Throughout this document, values are a machine-learned model's estimates of what the named functional would produce, not calculations or measurements. Some random noise has been added.

With ML-predicted HSE06, the association energy (positive means attraction) for neutral defects for the V(Si)–Se(Si) pair in zinc-blende SiGe (an ordered alloy) is 2.28 eV.
For a S interstitial next to a substitutional Zr impurity in diamond cubic Si (Fd-3m), the ML-predicted HSE06 binding energy (positive if they attract) (between neutral defects) is 2.10 eV.
Modelling the Sn_Si–Cl_Si complex in diamond cubic Si with ML-predicted HSE06, one finds that the E_bind for neutral defects (energy released on pairing) is about 1.17 eV.
ML-predicted HSE06 predicts the binding energy (positive if they attract) (between neutral defects) for C on Ge's site next to interstitial Cr in diamond-cubic Ge (Fd-3m) to be 1.9 eV.
Within the ML-predicted HSE06 approximation, the pair binding energy (neutral pair from neutral constituents, > 0 is attractive) for interstitial Li next to interstitial Ti in diamond cubic Si (Fd-3m) takes the value 1.26 eV.
The ML-predicted HSE06 result for the binding energy of the complex (isolated defects minus complex) for neutral pair from neutral constituents of In on Si's site next to interstitial Sc in zinc-blende SiGe (F-43m, an ordered alloy) is 1.6 eV.
ML-predicted HSE06 | a Mo substitutional adjacent to the F interstitial in germanium (Ge) | binding energy for neutral defects (positive = bound) | about 1.43 eV
What does ML-predicted HSE06 give for the E_bind (energy cost of separating the pair) for neutral defects of a complex of Co in an interstitial position and Nb in an interstitial position (Co(i)–Nb(i)) in diamond cubic silicon? 1.38 eV.
The ML-predicted HSE06 value of the interstitial-to-cluster binding energy for an extra Na atom between lattice sites added to the vacancy-centred Ga3V cluster in α-germanium (remark: all defects neutral) is about 1.87 eV.
The entry for Mo on Si's site next to Se on Si's site in diamond cubic Si (Fd-3m) records the ML-predicted HSE06 pair binding energy for neutral pair from neutral constituents (positive = bound) as 2.1 eV.
The ML-predicted HSE06 value of the Eb (neutral defects, isolated defects minus complex) for Ru on Ge's site next to interstitial Pt in zinc-blende SiGe (F-43m, an ordered alloy) is 1.49 eV.
The table lists the ML-predicted HSE06 binding energy (positive if they attract) (between neutral defects) for an Y substitutional adjacent to vanadium at an interstitial site in diamond-cubic germanium (#227) as 2.1 eV.
Q: What is the ML-predicted HSE06 binding energy of the complex (neutral defects, isolated defects minus complex) for the ruthenium–gold complex (RuGe–AuSi) in zinc-blende SiGe (long-range-ordered alloy)? A: 0.4 eV.
We consider Ru at the Si position adjacent to Se at the Si position in zinc blende SiGe (F4̄3m, #216, ordered mixed crystal), for which the ML-predicted HSE06 E_bind for neutral pair from neutral constituents (isolated defects minus complex) is 1.40 eV.
